Ni14Co7Y6O43 in Pnnm by ML-r²SCAN => formation energy from the elements -1.68 eV/atom
Fm-3m TbTe(100) on P-4m2 HgCdTe2(001) [zincblende (100)] by ML-r2SCAN+rVV10 with HSE06 band edges (remark: this method failed a lab check; 4f levels left out) => n-type SBH -0.46 eV
arsenic(V) oxide in I4/m by ML-r2SCAN+D4 => shear modulus μ 55 GPa
amorphous Lu0.7Al0.3O1.5 on InGaAs2 by ML-r2SCAN with hybrid band edges (remark: a learned potential made the glass; this method failed a lab check) => electron tunneling barrier 2.82 eV
Si0.77Ca0.23O0.88N0.59 glass by ML-r2SCAN+rVV10 (remark: a learned potential made the glass) => ΔE_form -2.27 eV/atom
TiP4O12 in Pbcn, interstitial Ti, at the allowed chemical potentials that minimize its formation energy by ML-r2SCAN with HSE06 band edges (remark: further charges may be stable) => defect formation energy at mid-gap 0.30 eV
TiN(001) coating on PbO(001) by ML-r2SCAN+rVV10 with HSE06 band edges => n-type SBH 0.05 eV
Bi2AuSm in P4/nmm by ML-HSE (remark: 4f levels left out) => predicted band-gap energy 0.00 eV
C29N19Si52 glass (ρ = 2.342 g/cm³) by ML-r2SCAN+rVV10 (remark: a learned potential made the glass) => modulus of elasticity 166 GPa
CoAl(110) coating on LaGaO3(010) by ML-r2SCAN+rVV10 with HSE06 band edges => n-type SBH 2.45 eV
Al2Sc3YO9 in P-4, Al vacancy defect by ML-r2SCAN with HSE06 band edges (remark: further charges may be stable) => trap level E_t − E_v (1+/0) 1.25 eV
Al4ZnCo5 in P4/mmm by ML-r²SCAN => shear modulus μ 123 GPa
Al3Y2LaTe3O18 in P2/c by ML-r2SCAN, quasi-harmonic to first order => mean linear thermal expansion coefficient at 300 K from r2SCAN 5.3 10⁻⁶/K
Ge3SeP2 (10-1) in P2_1/m by ML-r2SCAN+rVV10 => surface formation energy 0.24 J/m²
amorphous Ti69Sc16La15 oxide by ML-r²SCAN (remark: a learned potential made the glass) => DC dielectric constant 28.1
InGa3N4 in Cm, Si on Ga's site by ML-DD-RSH-CAM (remark: further charges may be stable) => trap level E_t − E_v (1+/0) 2.45 eV
SnSr2Se4 in Ama2 by ML-HSE => clamped-ion dielectric permittivity ε(∞) 5.46
In2ZnGeP4 (100) in Pmn2_1 by ML-r2SCAN+rVV10 => surface formation energy 0.85 J/m²
MgS1−xTex (x = 0.5625)/AlAs1−xSbx (x = 0.875) on a (001) InAs0.625Sb0.375 substrate by ML-HSE06 + SOC (remark: this method failed a lab check) => conduction band offset of AlAs0.125Sb0.875 with respect to MgS0.4375Te0.5625 -0.06 eV
single-layer GaSe contacted by Bi(01-12) by ML-r2SCAN+rVV10 with HSE06 band edges (remark: this method failed a lab check) => n-type SBH 0.80 eV
P2O3 homobilayer by ML-r2SCAN+rVV10 (remark: this method failed a lab check) => work of separation 0.211 J/m²
GaAuK2Ge4 in Cc, temperature: 300 by ML-r2SCAN+rVV10 => isotopically pure average lattice thermal conductivity at 300 K (r2SCAN, BTE) 1.14 W/(m·K)
YGa2Ag3H2Se7 in P1 by ML-r2SCAN+rVV10, without spin-orbit coupling, over all directions => electron effective mass m* 0.214 m0
tricalcium uranate in P2_1/c by ML-r²SCAN => static dielectric constant 16.4
Ca3HgO4 in P1 by ML-r2SCAN+rVV10 => electron effective mass m* 0.57 m0
BeRbP in P6_3/mmc, C-on-P substitution by ML-HSE (remark: further charges may be stable) => trap level E_t − E_v (1+/0) 0.20 eV
Ga3AlGe4Te12 in P2_1 by ML-DD-r2SCANH with spin-orbit coupling => predicted band-gap energy 1.33 eV
Fe3V in Immm, (010) surface by ML-r²SCAN => work function 4.77 eV
Cr in Im-3m, dilute Mg solute by ML-r²SCAN => enthalpy of solution from the pure element 1.29 eV
IrCaGe2Si (001) in I4mm by ML-r²SCAN => work function 3.79 eV
CoAu2B5 in P-6m2 by ML-r2SCAN+rVV10 => predicted band-gap energy 0.00 eV
VPdAu in Pmmn by ML-r²SCAN => incompressibility 158 GPa